Surrogate-model predictions for known or invented materials (not simulated directly).

At the ML-r2SCAN+U level, Ta₂NiRbS₈ [C2/m, monoclinic] shows a predicted band gap of 0.00 eV.
At the ML-PBEsol level, SnTiSi [Pm, monoclinic] shows a shear modulus of 65 GPa.
At the ML-r²SCAN level, K4IrCu [I422] shows a resistivity at 300 K of 32.3 μΩ cm.
At the ML-r²SCAN level, La3YIn2As4Rh4 [P-6] shows a formation energy of -1.11 eV/atom.
According to ML-r2SCAN+rVV10, 2L-ZrBr (remark: this method failed a lab check) has a work of separation of 0.277 J/m².
At the ML-r2SCAN+rVV10 with HSE06 band edges level, titanium trisulfide (001) deposited on silicon(110), fit 2 shows a valence offset (film less substrate) of 0.10 eV.
According to ML-OFR2, Al₁₅TaZr₂C₁₀ [Fm3̄m, cubic] has a formation energy of -0.21 eV/atom.
According to ML-RPBE, the (010) InRhMo surface [Cmcm, orthorhombic] has an adsorption energy of H by RPBE of -0.02 eV.